Estimates for ideal, clean interfaces

compound  theory  remark  work of separation [J/m²]
cubic BaO(100) on cubic ZnSe(110)  ML-r2SCAN+rVV10  -  0.63
fcc Ag(110) on trigonal CaMg₂Sb₂(101̄1)  ML-r2SCAN+rVV10  this method failed a lab check: work of separation  1.07
cubic Yb(100) on perovskite NdScO₃(100)  ML-r2SCAN+rVV10  this method failed a lab check: work of separation  1.39
P63/mmc Ho(0001) on Fm-3m ZrN(100)  ML-r2SCAN+rVV10  -  2.31
Ni(001) on CaF2(110) (fluorite structure)  ML-r2SCAN+rVV10  this method failed a lab check: a work of adhesion's change between two substrates  0.67
P4/nmm NdOBr(001) on I-42m Ag2ZnSnS4(001)  ML-r2SCAN+rVV10  -  0.36
Fm-3m Rh(111) on Pnma IrSi(010)  ML-r2SCAN+rVV10  -  4.37
tetragonal CoPt(100) on bcc W(110)  ML-r2SCAN+rVV10  -  5.62
monoclinic Nb₂Se(001) on L10 NbIr(101)  ML-r2SCAN+rVV10  -  2.12
I-4 Zr3Te(110) on P63/mmc Nb2GaC(0001)  ML-r2SCAN+rVV10  -  4.34
Ca(001)/YAlO₃(100) interface  ML-r2SCAN+rVV10  this method failed a lab check: a work of adhesion's change between two substrates  1.22
antiperovskite Ti₃InN(100) on hexagonal Zr(101̄1)  ML-r2SCAN+rVV10  -  3.75
Pm-3m Sc3InN(100) on Pnnm CaCl2(100)  ML-r2SCAN+rVV10  this method failed a lab check: work of separation  0.49
cubic LaPt₂(100) on cubic Ge(100)  ML-r2SCAN+rVV10  this method failed a lab check: work of separation  2.6
cubic TiW(100) [bcc (100)] on cubic YH₂(111)  ML-r2SCAN+rVV10  -  2.25
TaN(112̄0) (P6̄2m) on orthorhombic SnS(100)  ML-r2SCAN+rVV10  this method failed a lab check: work of separation  0.56
trigonal TiSe₂(0001) on orthorhombic YF₃(010)  ML-r2SCAN+rVV10  this method failed a lab check: work of separation  0.25
Pnma PdGe(011) on Pbcn Mo2C(101)  ML-r2SCAN+rVV10  -  3.7
hexagonal TiSe(101̄0) on trigonal MgAl₂C₂(0001)  ML-r2SCAN+rVV10  this method failed a lab check: work of separation  0.54
rock-salt ErAs(100) on chalcopyrite-type CuPN₂(110)  ML-r2SCAN+rVV10  this method failed a lab check: work of separation  1.31
orthorhombic Ru₂Si(100) on monoclinic Ir₄Si₅(001)  ML-r2SCAN+rVV10  -  4.92
hexagonal Hf(0001) on hexagonal C(0001)  ML-r2SCAN+rVV10  -  1.42
fcc Ag(110) on tetragonal CuGaS₂(101)  ML-r2SCAN+rVV10  this method failed a lab check: work of separation  1.13
tetragonal Ca₄As₂O(101) on rhombohedral Al₄C₃(0001)  ML-r2SCAN+rVV10  -  0.82